Cr(110) on KTaO$_{3}$(110); ML-r2SCAN+rVV10 (remark: this method failed a lab check); W$_{sep}$ 1.86 J/m^2